Estimates from a network trained on simulations for known or invented materials (not first-principles results).

## amorphous Si63Mg28Ge9 oxide
ML-r2SCAN+rVV10 results
remark: a learned potential made the glass
mass density (ρ): 2.69 g/cm^3

## AlBrS4Sb2 (C2/m, No. 12)
ML-r2SCAN+rVV10 results
modulus of rigidity: 20.4 GPa

## Nb3Sb2O10F5 (Imma)
ML-r2SCAN meta-GGA results
hole eff. mass: 3.4 m0

## O24RhSr8Zr7 (P-1, No. 2), vacancy on the Zr sublattice
an ML model of the study of a defect (r2SCAN, against HSE06's band edges) results
remark: further charges may be stable
defect formation energy for a midgap Fermi level, minimized over the allowed atomic chemical potentials: 2.91 eV

## I41/amd BaCu2O2(101) on P-4m2 Ga2AsP(001) [zincblende (100)]
ML-r2SCAN+rVV10 results
remark: this method failed a lab check
work of separation: 1.42 J m-2

## Cd3MgSe4 (Pmmn, No. 59), Al atom occupying a Mg lattice site
ML-r2SCAN+rVV10 with HSE06 band edges results
remark: further charges may be stable
(1+/0) donor level above the valence band: 2.03 eV

## hexagonal MoS2(0001) with a Ti2O(10-10) overlayer
ML-r2SCAN+rVV10 with HSE06 band edges results
remark: this method failed a lab check
ΦBn: 0.64 eV

## GaIn3Pd12 (Pmm2, No. 25)
ML-r2SCAN meta-GGA results
modulus of rigidity: 42.9 GPa

## LaAsCo2 (P4/mmm), (212) surface
ML-r2SCAN meta-GGA results
WF: 3.33 eV

## V(110) coating on zabuyelite-type Li2CO3(001)
ML-r2SCAN+rVV10 with HSE06 band edges results
ΦBn: 2.58 eV

## amorphous Hf48Al39Mg13 oxide
ML-r2SCAN meta-GGA results
remark: a learned potential made the glass
dielectric constant κ (static): 14.3

## C2OS2 (P4/nmm), (001) surface, from the bulk band edges
ML-r2SCAN+rVV10 results
ionization energy: 6.07 eV